Machine-learning estimates, not calculations

* Si (Fd-3m), Pd migration by the interstitial mechanism, diamond-cubic, charge +1: ML-r2SCAN migration energy 0.25 eV
* SiC, Ti_Si–V_Si complex carrying total charge -2, 4H: ML-estimated r2SCAN kinetic barrier to long-range diffusion 3.82 eV
* zinc-blende ZnS, C_Zn substitution paired with a F atom occupying a S site: ML-predicted HSE06 binding energy (positive if they attract) (C_Zn(0) + F_S(-1) → C_Zn–F_S(-1)) 2.28 eV
* wurtzite AlN, 1NN complex of Ta at a site normally held by Al with Ge at a site normally held by Al: surrogate HSE06 (remark: shallow levels aren't counted) +3/+2 transition level relative to the CBM (downward) 2.62 eV
* monoclinic ZrO2, interstitially diffusing Zn in charge state 0: ML-estimated HSE06 migration barrier 2.13 eV
* rock-salt MgO, Na_Mg + V_Mg complex in the -3 charge state: estimated r2SCAN kinetic barrier to long-range diffusion 2.05 eV
* monoclinic HfO2, Lu at a Hf site paired with a Ni atom at an interstitial site: surrogate HSE06 (remark: shallow levels aren't counted) thermodynamic 0/-1 level above the valence band 3.55 eV
* wurtzite GaN, complex of Lu at a site normally held by Ga and the Y_Ga substitutional defect at nearest-neighbour separation: ML-HSE06 energy gain upon Lu_Ga(0) + Y_Ga(0) → Lu_Ga–Y_Ga(0) -0.07 eV
* TaN (P-6m2), Ge on N moving with a neighbouring V_N, WC-type: surrogate r2SCAN energy barrier for diffusion (excluding formation) 5.3 eV
* HfZrO4 (Pc), W atom occupying a Hf site beside a Na atom occupying a Zr site, an ordered alloy: estimated HSE06 binding energy associated with Na_Zr(-1) + W_Hf(+2) → Na_Zr–W_Hf(+1) 0.74 eV
* θ-Al2O3, 1NN complex of the Fe_Al substitutional defect with substitutional C on the O site: ML-HSE06 neutral binding energy 0.83 eV
* hexagonal La2O3 (P-3m1), extra Cr atom between lattice sites adjacent to a vacancy left by a missing O atom: surrogate HSE06 (remark: shallow levels aren't counted) position of the 0/-1 level above the VBM 4.67 eV
* α-quartz SiO2, Nb occupying one Si site and a single Na interstitial on neighbouring sites: ML-predicted HSE06 binding energy with the Fermi level at the conduction band's bottom 0.47 eV
* diamond, Li on the C site paired with a C vacancy [-3]: ML-r2SCAN migration barrier 6.54 eV
* bixbyite In2O3, 1NN complex of the Be_i defect with the Cu_i defect: ML-predicted HSE06 binding energy at E_F = the conduction band's bottom -0.05 eV
* In0.5Ga0.5As, with In and Ga in alternate (001) planes (the real alloy is mostly random), 1NN complex of one Be atom in place of a host Ga atom with the Ni interstitial: surrogate HSE06 (remark: shallow levels aren't counted) transition level above valence band (+1/0) 0.35 eV
* wurtzite ZnO, interstitial Mo atoms carrying total charge +3: ML-HSE06 energy barrier for diffusion (excluding formation) 1.23 eV
* cuprite Cu2O, complex of calcium substituting for copper and a hydrogen atom at an interstitial site: surrogate HSE06 binding energy (positive if they attract) (Fermi level at the conduction band's bottom) 0.72 eV
* β-Ga2O3, 1NN complex of one N atom in an interstitial position with Fe on the Ga sublattice: estimated HSE06 binding energy of the -1 complex 0.27 eV
* CaF2, Be substituting Ca and migrating via a Ca vacancy with charge -2, fluorite-type: surrogate r2SCAN diffusion barrier 1.28 eV
* SiGe, ordered as zinc blende (the real alloy is random), substitutional Mg on the Si sublattice next to a Zn_Si substitution: estimated HSE06 (remark: shallow levels aren't counted) transition level above valence band (-2/-3) 0.81 eV
* rutile GeO2, Cd_Ge-Sn_Ge pair: surrogate HSE06 binding energy of the pair in charge state -1 0.06 eV
* cubic Y2O3, Ca occupying one Y site next to the Fe_Y substitutional defect: ML-HSE06 charge-conserving binding energy for Ca_Y(-1) + Fe_Y(+1) → Ca_Y–Fe_Y(0) 0.49 eV
* zinc-blende GaAs, W on the Ga site beside As at a Ga site: ML-predicted HSE06 charge-conserving binding energy for As_Ga(0) + W_Ga(0) → As_Ga–W_Ga(0) 0.39 eV
* c-BN, single W atom replacing B with Ga occupying one B site as its nearest neighbour: ML-estimated HSE06 complex binding energy with E_F at mid-gap 0.16 eV